RhRu2O6 [Pnnm] by ML-DFT-r2SCAN -> plasma frequency 1.66 eV
ZnAu7 [#225] by ML-DFT-r2SCAN -> plasma frequency 7.83 eV
Ga2CuMg2 [#12] by ML-DFT-r2SCAN -> plasma frequency 6.22 eV
Co3Ca2Ge5 [#72] by ML-DFT-r2SCAN -> plasma frequency 2.49 eV